Neural-network predictions for possibly hypothetical materials.

Task: estimate the ML-r2SCAN+rVV10 result for Fe(110) on a Ti-terminated 211 MAX-structured Ti2SnC(0001) substrate (remark: this method failed a lab check).
Answer: ideal work of separation (W_sep) 4.8 J m⁻²

Task: estimate the ML-HSE06+D3 result for GeS2 (space group P-62c).
Answer: estimated band gap 3.1 eV

Task: estimate the ML-r2SCAN+U result for NbU3K4O12 (space group Im-3m).
Answer: average electron effective mass 4 m0

Q: What does ML-r²SCAN give for Ca4BaGe3 (space group P3221)?
A: The compression modulus is 37 GPa.

Q: What does ML-r²SCAN give for a (130) slab of FeTiB3 (space group Cmcm)?
A: The work function is 4.5 eV.

Q: What does ML-HSE06 give for Zn3O2(CO3) (space group P1)?
A: The estimated band gap is 3.8 eV.

Task: estimate the ML-r²SCAN result for Al2BeK2SiSe3S4 (space group C2/c) (T/K = 300).
Answer: κL (isotopically pure) 0.7 W/mK

Q: What does ML-r2SCAN+rVV10 give for SnN2F2 (space group P2/m)?
A: The mh is 2.4 m0.

Task: estimate the ML-r²SCAN result for a (01-13) slab of AgCa4Te5 (space group P3m1).
Answer: surface energy σ 0.4 J m⁻²

Q: What does an ML model of a dielectric-dependent hybrid with spin–orbit coupling give for a PbHfO3/Pb0.5Ca0.5HfO3 heterostructure on KTaO3(001) (remark: this method failed a lab check)?
A: The conduction-band edge of Ca0.5Pb0.5HfO3 above that of PbHfO3 is 1.7 eV.

Task: estimate the ML model of a learned potential result for amorphous Te47As25Ge17Si11.
Answer: density 4.9 g/cm^3

Q: What does ML-r2SCAN+rVV10 give for the (30-31) surface of Ba4MnBi3O12 (space group P-6m2)?
A: The surface energy σ is 0.8 J m⁻².

Task: estimate the ML-r2SCAN+rVV10 result for a (311) slab of CuMoTiZr (space group F-43m).
Answer: work function 3.7 eV

Q: What does ML-r²SCAN give for amorphous SiO2-TiO2-Sc2O3 (27.6 mol% TiO2 and 2 mol% Sc2O3, balance SiO2) (remark: a learned potential made the glass)?
A: The estimated band gap including tail states is 3.4 eV.

Task: estimate the ML-r2SCAN with HSE06 band edges result for the V_As defect in AlKCs2As2 (space group Ibam) (optimal growth conditions for forming the defect) (remark: further charges may be stable).
Answer: ΔHf (EF = E_VBM + Eg/2) 0.9 eV

Q: What does ML-r²SCAN give for a (111) slab of Ga2SbAs (space group P-4m2)?
A: The r2SCAN-calculated adsorption energy E_ads for COOH is -0.4 eV.